Surrogate-model predictions

Calculations on NiGe (001) [Pnma] grown on ThP (100) [Fm-3m] with ML-predicted r2SCAN+rVV10 yield a work of separation of 1.72 J/m². With ML-predicted r2SCAN+rVV10, we obtain for Pm-3m TiRe(100) on R-3m Sb2Te3(0001) (remark: this method failed a lab check: work of separation) a work of separation of 2.46 J/m².